Output of a DFT surrogate for known or invented materials.

[ML-r2SCAN+rVV10] rhombohedral IrF₃(011̄2) on top of CaFe2O4-type SrIn₂O₄(100): shortest distance across the interface = 1.97 Å